The following values are all machine-learning estimates of the named functional's results, rather than calculations or measurements. Some random noise has been added.

The estimated HSE06 data give the neutral complex binding energy for the 1NN complex of one Cu atom in place of a host Si atom with a single Co interstitial in Si (Fd-3m) as 1.8 eV.
We report the estimated HSE06 neutral-pair binding energy for one Ru atom in an interstitial position with the Ni_Y substitutional defect as its nearest neighbour in Y2O3 as about 2.3 eV.
The interstitial binding energy (relative to the existing neutral cluster and a distant neutral interstitial, positive if bound) for an extra Pt atom between lattice sites bound to a cluster of one Sb substituted next to a vacancy in silicon, according to estimated HSE06, is 4.3 eV.
At the estimated HSE06 level, the defect-defect binding energy for wurtzite GaN containing a single Sb atom replacing N and one Fe atom in an interstitial position as nearest neighbours (remark: all defects neutral) is 0.9 eV.
For the neutral-pair binding energy (positive when the pair is more stable than its separate neutral parts) for one Ru atom in an interstitial position with La on the Si sublattice as its nearest neighbour in Si (Fd-3m), the estimated HSE06 value is about 2.90 eV.
The estimated HSE06 value of the neutral binding energy (referenced to the two isolated neutral defects, positive if pairing is favoured) for the first-neighbour pair formed by the Bi-on-Si substitution and one Mn atom in place of a host Si atom in 3C-SiC is about 2.4 eV.
Using estimated r2SCAN, we find that the relaxed separation work for Sr-ended orthorhombic perovskite-type SrHfO3(101) covered first with Mn impurities at 2.3e14 cm⁻² and then with RuAl(110) (remark: not checked against measurements) is 1.4 J/m².
In the estimated r2SCAN description of the Si-on-Ge substitution at the interface of Ge(110) with an overlayer of NiSi2 (remark: an idealized interface), the segregation energy is -0.21 eV.
Modelling a single vanadium atom replacing Zr immediately neighbouring a single N interstitial in ZrO2 with estimated HSE06, one finds that the binding energy (cost of moving the two defects far apart, all species neutral) is 4.2 eV.
The estimated HSE06 pairwise binding energy for the nearest-neighbour pair of Al substituting for Ge and a single F atom replacing Ge in SiGe (remark: all defects neutral) is 0.84 eV.
The value we adopt for the estimated HSE06 binding energy of an extra Al atom between lattice sites immediately neighbouring a single Ag atom replacing Mo in bulk 2H-MoS2 (remark: all defects neutral) is 2.4 eV.
The short answer is that the estimated r2SCAN+rVV10 relaxed separation work for Bi(0001) on WO3(001) (monoclinic tungsten trioxide structure) with 2.8e14 atoms/cm² of Cr trapped beneath the film (remark: this method failed a lab check: a work of adhesion's change between two substrates) is about 0.6 J/m2.
For an overlayer of Pt(001) on PtCoO2(11-20) (delafossite structure) with O at a coverage of 1/4 ML at the buried interface (remark: not checked against measurements), the relaxed work of separation (cost per unit area of detaching the film, with the impurity on the more favourable face) expected from estimated r2SCAN is about 1.8 J/m².
For a system consisting of the V(110)-on-YOF(0001) (rhombohedral oxyfluoride structure) interface carrying 0.12 ML of N (remark: not checked against measurements), the estimated r2SCAN work of separation (relaxed separated slabs minus the joined interface, per unit area, with the impurity on its preferred side) is 0.80 J/m².
Within estimated HSE06, the neutral complex binding energy for N substituting for Si next to one Nb atom in an interstitial position in silicon comes to 1.9 eV.
Result for the Mg(0001)/rhombohedral MoB2-type MoB2(10-14) junction incorporating Ti impurities at 5.1e14 cm⁻² (remark: this method has passed no lab check, and failed one on pairs that react), estimated r2SCAN+rVV10 level, relaxed separation energy per unit area: 2.53 J/m2.
Evaluating the neutral-pair binding energy for W at a site normally held by C adjacent to Bi substituting for C in C with estimated HSE06 gives 4.0 eV.
The value we adopt for the estimated r2SCAN interfacial work of separation (both surfaces relaxed, impurity retained by the one that binds it more strongly) of the TiN(001)/VB(111) (CrB structure) boundary decorated with H at 0.21 monolayer coverage (remark: not checked against measurements) is 0.67 J/m2.
